Wherever a method is named below, the value is a machine-learned estimate of what it would give, not a calculation or measurement. Some random noise has been added.

Question: For Sc-terminated ScB₂(0001) coated with Bi(0001), with C at 1.14 monolayer coverage at the boundary (remark: not checked against measurements), what is the work of adhesion (energy per area to part the interface into relaxed surfaces, leaving the impurity where the energy is lower) in estimated r²SCAN? Answer: 0.9 J/m^2.
Estimated relaxed separation work for a film of Bi(0001) on Ti₂N(111) with H impurities at 1.3e15 cm⁻² at the interface (remark: not checked against measurements) (estimated r²SCAN): 0.2 J/m^2.
Estimated r²SCAN | In(101) on VSi-terminated V₃Si(001) with 3.7e14 F atoms per square centimetre trapped beneath the film (remark: not checked against measurements) | relaxed work of separation (impurity left on the energetically preferred surface) | 1.2 J/m^2
Estimated r²SCAN predicts the interfacial work of separation for Pt(111) in contact with RuO₂(100) across an interface containing an amount of Al equivalent to 0.80 ML (remark: not checked against measurements) to be 3.37 J/m^2.
Estimated r2SCAN+rVV10 relaxed work of separation (impurity left on the energetically preferred surface) for LiF(001) coated with In(101), with O at a coverage of 1.33 ML at the boundary (remark: this method failed a lab check: a work of adhesion's change between two substrates): about 0.23 J/m^2.
Estimated r2SCAN+rVV10 | the Ag(111)/ZrN(001) interface with an amount of S equivalent to 0.40 ML (remark: this method has passed no lab check, and failed one on pairs that react) | relaxed work of separation (impurity left on the energetically preferred surface) | about 1.3 J/m^2
Estimated r²SCAN predicts the relaxed film-substrate work of separation for Zn(0001) on rutile-structured TiO₂(110) with 0.69 ML of S where the two meet (remark: not checked against measurements) to be 0.7 J/m^2.
Using estimated r2SCAN+rVV10, we find that the work of separation (relaxed separated slabs minus the joined interface, per unit area, with the impurity on its preferred side) for Sn(100)/WSi₂(001) with 3.9 H atoms per square nanometre between film and substrate (remark: this method has passed no lab check, and failed one on pairs that react) is 1.8 J/m^2.
